Surrogate-model predictions for materials that may not exist.

Ba4Zn6IrPt2RhAu6 (space group P4mm, #99) / ML-r2SCAN / DOS at the Fermi level 0.332 per eV per atom